{"compound": "RuSi31", "space_group": "Cm", "system": "(100) surface", "method": "ML-DFT-r2SCAN", "surface formation energy [J/m²]": 1.5}
{"compound": "Ti4Ta2C5 (131)", "space_group": "C2/m, monoclinic", "method": "ML-r2SCAN+rVV10", "surface formation energy [J/m²]": 2.4}